Surrogate-model predictions

Formula & Symmetry & Functional & Remark & Result \\
\hline
HfTa/amorphous ZrO$_2$ interface & - & ML-DFT-r2SCAN & a learned potential made the glass & work of adhesion W$_{ad}$ for rigid separation 4.2 J/m² \\
tetragonal Hf$_5$Te$_4$(110)/orthorhombic perovskite BaTiO$_3$(010) junction & - & ML-r²SCAN+rVV10 & this method failed a lab check & work of separation (WoS) 1.2 J/m² \\
VNi12Si3 & P4/mmm & ML-DFT-r2SCAN & - & Drude plasma energy ħΩ_p 1.9 eV \\
amorphous Hf82Zr15La3 oxide & - & ML-r²SCAN with HSE06's shift & a learned potential made the glass; this method failed a lab check & predicted E$_{Tauc}$ 5.4 eV \\